| compound | space group | case | method | remark | result |
|---|---|---|---|---|---|
| W (110) coating on LiGaO2 (010) (β-NaFeO2 structure) | - | - | ML-r2SCAN+rVV10 | this method failed a lab check | work of separation 2.2 J/m² |
| Cs2PdTeO6 | P-3m1 | Te on the O site (TeO) | an ML model of the study of a defect (r2SCAN, against HSE06's band edges) | further charges may be stable | defect's formation energy in mid-gap, under the growth that favours it 3.8 eV |
| SbAsS3 | P2_1/m | - | ML-r2SCAN+rVV10 | - | estimated band gap 0.9 eV |
| Ba7SrTa32O88 | P312 | (0001) surface, from the bulk band edges | ML-DFT-r2SCAN | - | ionization energy 5.6 eV |
| SrCO3 | P2_1/m | missing O atom (VO), at the defect's most favorable μ limit | ML-r2SCAN with HSE06 band edges | further charges may be stable | formation energy with Fermi level in mid gap 1.9 eV |
| Ba4AlNbO8 | P2_1/c | (11-1) surface plane, from the bulk band edges | ML-DFT-r2SCAN | - | ionization energy 4.1 eV |
| ordered Mo1.5W1.5S4 | Pccn | - | ML-DFT-r2SCAN | - | shear modulus 40 GPa |
| ordered InAs0.25Sb0.75 | P-43m | neutral missing As atom (VAs), at the As-rich extreme | ML-r2SCAN+rVV10 | - | formation energy 2.7 eV |